In place of calculations or measurements, all entries below give a machine-learned model's estimate of what the named method would yield. Some random noise has been added.

ML-DFT (r2SCAN) | an interface holding B at a coverage of 1/2 ML between Os(0001) and YF₃(001) (remark: not checked against measurements) | interfacial work of separation (both surfaces relaxed, impurity retained by the one that binds it more strongly) | 0.26 J m⁻²
We report the ML-hybrid DFT (HSE06) attachment energy (one extra neutral interstitial joining a neutral cluster, positive if bound) for a single Ru interstitial attached to the Sb3V cluster in Ge as 2.4 eV.
The interstitial binding energy (relative to the existing neutral cluster and a distant neutral interstitial, positive if bound) for the complex formed when the C_i defect joins a dopant-vacancy complex of composition Sn3V in diamond-cubic germanium (Fd3̄m), according to ML-hybrid DFT (HSE06), is 3.8 eV.
We report the ML-hybrid DFT (HSE06) pairing energy (neutral pair from neutral constituents, isolated defects minus complex) for a substitutional Br dopant paired with a Mo interstitial defect (Br(Ge)–Mo(i)) in diamond-cubic germanium (No. 227) as 2.2 eV.
Using ML-hybrid DFT (HSE06), we find that the cluster binding energy (isolated neutral vacancy and dopants minus the neutral cluster) for a dopant-vacancy complex of composition Se2Bi2V in Si is 9.28 eV.
The table lists the ML-hybrid DFT (HSE06) binding energy of the complex for neutral defects (isolated defects minus complex) for a Br<sub>Ge</sub>-N<sub>i</sub> pair in α-germanium as 1.99 eV.
If ML-hybrid DFT (HSE06) is used for a Ru-on-Cu substitution neighboring a B-on-Cu substitution in cuprite copper(I) oxide, the resulting binding energy (neutral pair from neutral constituents, energy released on pairing) is 2.7 eV.
For the binding energy of the complex (neutral defects, energy released on pairing) of Zn on Ge's site next to interstitial O in diamond-cubic Ge (Fd-3m), ML-hybrid DFT (HSE06) yields 0.1 eV.
